Approximate values from a learned model for known or invented materials (not simulated directly):

an ML model of the study of adsorption in HSE06+D4 (starting from r2SCAN+rVV10's structures) run on As₃Ga₂In(0 1 0) surface [Pmn2₁] finished: adsorption energy of S by HSE06+D4 = 0.0 eV
ML-r²SCAN run on Nd3AsTe2 [P-3m1], (01-12) surface finished: surface energy = 0.5 J/m2
an ML model of the study of a defect (r2SCAN, against HSE06's band edges) run on Al₂BaP₂ [P2₁/c], point defect Hᵢ (remark: further charges may be stable) finished: defect's formation energy in mid-gap, under the growth that favours it = 1.1 eV
ML-r2SCAN+rVV10 run on amorphous Y65Co35 oxide (remark: a learned potential made the glass) finished: formation energy = -3.2 eV/atom
ML-r2SCAN+rVV10 with HSE06 band edges run on NbN(100) [Fm-3m]/CaGeN₂(110) [I-42d] stack (remark: this method failed a lab check) finished: electron barrier = 1.9 eV
ML-r2SCAN+rVV10 with HSE06 band edges run on Ag2CdHfTeSe3 [Cm], Hf vacancy (remark: further charges may be stable) finished: transition level above valence band (0/-1) = 0.6 eV
ML-r2SCAN+rVV10 run on Sr₃Sn₂O₇(100) [Cmcm] on a BInP₂(100) [P-4m2] [zincblende (110)] substrate, lattice match 4 (remark: this method failed a lab check) finished: work of separation = 0.8 J/m²
ML-r²SCAN run on In₁₀O₂₁Pb₆ [P-1] finished: mean electron effective mass = 0.8 m_e
ML-r²SCAN run on Cu₂PdPt [Pmmm] finished: predicted band gap = 0.0 eV
ML-r2SCAN+D3 run on a-GaTeSeS (atomic ratio Ga:Te:Se:S = 13:30:54:3) (remark: a learned potential made the glass) finished: formation energy = -0.1 eV/atom
ML-PBEsol run on SmPdAs2 [P4/nmm], (100) surface finished: surface energy = 1.1 J/m2
ML-HSE06 with spin–orbit coupling run on Al₀.₉₃₇₅Ga₀.₀₆₂₅As/In₀.₃₇₅Ga₀.₆₂₅P heterojunction on a (001) GaAs substrate (remark: this method failed a lab check) finished: hole barrier from the first layer into the second = -0.1 eV
ML-r²SCAN run on Br₆CuErLi₂ [C2] (remark: 4f levels left out) finished: predicted band gap = 3.1 eV
ML-r2SCAN+U run on Ni₄O₅Zn(2 1 0) surface [I-4] finished: ionization energy = 5.3 eV
ML-DD-RSH-CAM run on As₃BaGaGe₂ [P6₃/m], point defect V_Ga (remark: further charges may be stable) finished: transition level above valence band (0/-1) = 0.3 eV
ML-r²SCAN run on B₂HfO₆Pb [R-3], neutral point defect V_O, O-rich finished: formation energy = 6.4 eV
ML-HSE06 run on Ca₆FeN₅ [P6₃/mcm], point defect V_Fe (remark: further charges may be stable) finished: transition level above valence band (+1/0) = 1.3 eV
ML-r²SCAN run on Ag₉PdW₂ [P-6m2] finished: mean linear thermal expansion at 300 K = 17 ppm/K
ML-r²SCAN run on C₄MoTi₃(10-14) surface [R-3m] finished: adsorption energy of CO by r2SCAN = -1.0 eV
ML-HSE06 run on Ag₇KRh₈S₁₆ [Cm] finished: predicted band gap = 1.3 eV
ML-r²SCAN run on Al₂Ni₃Sr [P6/mmm], neutral point defect V_Al, Al-rich finished: formation energy = 2.6 eV
ML-r2SCAN+rVV10 run on 2L-GaW₂O₂Cl₆ (remark: this method failed a lab check) finished: work of separation = 0.23 J/m²
ML-r2SCAN+rVV10 with HSE06 band edges run on P21/m TiS3(10-1) on Fm-3m LiBr(110) finished: valence offset (film less substrate) = 1.5 eV
ML-HSE06 run on a-GeSiTeSe (atomic ratio Ge:Si:Te:Se = 49:12:28:11) (remark: a learned potential made the glass) finished: predicted gap without tail states = 1.4 eV